Learned estimates of DFT results for real and hypothetical materials

Formula, Space group, Method, Interband ε2 (2 eV)
Lu3Ir2, "R-3, No. 148", ML-r2SCAN, 22